Estimates for ideal, clean interfaces

Within estimated r²SCAN+rVV10, ZrGe(010) on a ScRh$_3$(100) substrate is found to have a work per unit area to separate the interface into two free surfaces of 4.3 J m-2. I4/mmm NbGa3(001) on P63/m Si3N4(10-10) was studied in estimated r²SCAN+rVV10 (remark: this method failed a lab check: work of separation), where its work per unit area to separate the interface into two free surfaces equals 2.2 J m-2. I41md NbAs(001) on P42/mnm TaO2(100) was studied in estimated r²SCAN+rVV10, where its work per unit area to separate the interface into two free surfaces equals 2.7 J m-2. Within estimated r²SCAN+rVV10, SnO$_2$(100) on a CaSe(100) substrate is found to have a work per unit area to separate the interface into two free surfaces of 0.5 J m-2.